This document contains no calculations or measurements, only machine-learned estimates of what each named method would give. Some random noise has been added.

Within ML-predicted r2SCAN+rVV10, the separation energy per unit area (after relaxation, impurity kept on the side that minimizes the energy) for the Cu (001)/rock salt-structured ZrC (110) junction incorporating 3.8e14 atoms/cm² of chlorine (remark: this method has passed no lab check, and failed one on pairs that react) comes to 1.7 J/m^2.
ML-predicted HSE06 | the W-Nb pair (W_i–Nb_i) in monoclinic zirconium oxide | binding energy (positive if they attract) (between neutral defects) | -0.1 eV
ML-predicted r²SCAN | phosphorus on a host lattice site at the interface of Si (100) with an overlayer of Y$_2$O$_3$ (remark: an idealized interface; a learned potential made the glass) | bulk-to-interface transfer energy (dopant energy at the best interface site minus that in the semiconductor) | -0.46 eV
The ML-predicted r2SCAN+rVV10 work of separation (relaxed, with the impurity staying on whichever surface gives the lower energy) for lithium niobate-structured LiTaO$_3$ (10-10) coated with Ir (001), with sulfur impurities at 7.8e14 cm⁻² at the boundary (remark: this method failed a lab check: a work of adhesion's change between two substrates) is 0.3 J/m^2.
For a Ga_W-Te_S pair in 2H-WS2, the binding energy (positive if they attract) (between neutral defects) expected from ML-predicted HSE06 is 0.2 eV.
ML-predicted HSE06 predicts the pair binding energy (positive = bound) for neutral pair from neutral constituents for the palladium-vacancy pair (Pd<sub>i</sub>–v<sub>Si</sub>) in alpha-quartz SiO<sub>2</sub> (P3<sub>2</sub>21) to be 7.6 eV.
